These calculated values have been blurred a little, so none is exact.

Applied to Fe migration by the interstitial mechanism in LaAlO3 (R-3c, rhombohedral, charge +3, unpaired electrons: 3), approximate DFT-HSE06 gives the E_mig along [1 2 -1] as 1.93 eV.
The value we adopt for the approximate DFT-HSE06 energy barrier for three-dimensional migration of the Sc–vacancy pair moving on the Zn sublattice in ZnSe (1- charge state) is about 1.37 eV.
With the approximate DFT-r2SCAN functional, the energy barrier for three-dimensional migration for interstitial Si diffusion in GaAs (neutral charge state) works out to about 0.48 eV.
The approximate DFT-r2SCAN energy barrier for three-dimensional migration for interstitial C diffusion in Ir is 2.05 eV.
With exchange and correlation described by approximate DFT-r2SCAN, the energy barrier for three-dimensional migration for interstitial In diffusion in AlAs (1+ charge state) is 0.7 eV.
The predicted energy barrier for three-dimensional migration for interstitial Br diffusion in zinc-blende BN (F-43m, 1- charge state), using approximate DFT-r2SCAN, is about 3.9 eV.
Modelling the F–vacancy pair moving on the O sublattice in rhombohedral LaAlO3 (R-3c, 1+ charge state) (remark: At the highest saddle the closed shell isn't the lowest electronic state) with approximate DFT-HSE06, one finds that the energy barrier for three-dimensional migration is about 2.76 eV.
Evaluating the energy barrier for three-dimensional migration for the Sr–vacancy pair moving on the Ti sublattice in rutile TiO2 (P4_2/mnm, 6- charge state) (remark: The guest and the vacancy have formal charges of one sign, so they may repel, and be kept together only by the definition) with approximate DFT-r2SCAN gives about 1.8 eV.
